Estimated by a model fitted to DFT

According to surrogate HSE06, a vacant O site immediately neighbouring a vacancy left by a missing O atom in monoclinic ZrO2 (remark: shallow levels aren't counted) has a thermodynamic +1/0 level above the valence band of 4.12 eV.

At the ML-predicted HSE06 level, substitutional phosphorus on the silicon sublattice paired with interstitial chromium in α-quartz SiO2 (remark: shallow levels aren't counted) shows a +2/+1 level relative to the VBM of 2.92 eV.

At the estimated HSE06 level, the Mg_Hf-V_Si complex in zircon-type HfSiO4 shows a fixed-charge binding energy (q = -6) of -2.11 eV.

At the ML-HSE06 level, the Mg_Al-Mn_Al pair in w-AlN shows a binding energy (positive if they attract) (Fermi level at the valence band's top) of 0.43 eV.

At the ML-HSE06 level, a complex of P on the Si sublattice and interstitial K at nearest-neighbour separation in silicon shows a complex binding energy for total charge +2 of -0.44 eV.

At the surrogate HSE06 level, a single H interstitial in the first coordination shell of a single B atom replacing Ga in β-Ga2O3 shows a binding energy with the Fermi level at mid-gap of 0.57 eV.

At the ML-predicted HSE06 level, a nearest-neighbor pair of a Fe_i interstitial and a N_O substitution in baddeleyite-type HfO2 (remark: shallow levels aren't counted) shows a +2/+1 level, VBM-referenced of 2.18 eV.

According to surrogate HSE06, the Ag_Si substitutional defect next to P at a site normally held by Si in 4H-SiC (P63mc) (remark: shallow levels aren't counted) has an energy of the +1/0 transition below the conduction band bottom of 2.65 eV.

At the ML-predicted r2SCAN level, the +2 state of the interstitial Cr atom in Al2O3 (corundum) shows a migration enthalpy of 3.82 eV.

At the surrogate HSE06 level, lanthanum in place of one gallium atom next to a lithium atom at an interstitial site in wurtzite GaN shows a binding energy in the neutral charge state of 0.19 eV.

At the ML-predicted r2SCAN level, C hopping via vacancies in GeO2 (P3121) (α-quartz, on O's site, paired with a vacancy of O, charge 0) shows a migration barrier of 3.1 eV.

At the ML-estimated HSE06 level, the Ca vacancy as a nearest neighbour of the C_F substitutional defect in CaF2 (Fm-3m) (remark: shallow levels aren't counted) shows a thermodynamic -1/-2 level above the valence band of 6.2 eV.